Task: estimate the ML-r2SCAN shifted to the HSE06 gap result for Sb3AsP6O24 in R3, #146.
Answer: birefringence at 589 nm 0.0091

Task: estimate the ML-r2SCAN+rVV10 shifted to the HSE06 gap result for Rb2Pb2S3 in C2/c, #15.
Answer: birefringence at 589 nm 0.26

Q: What does ML-r2SCAN+rVV10 shifted to the HSE06 gap give for Rb7O2Br3 in I4/mmm, #139?
A: The birefringence at 589 nm is 0.051.

Q: What does ML-r2SCAN+rVV10 shifted to the HSE06 gap give for C7H5KO5Mo in P-1?
A: The birefringence at 589 nm is 0.152.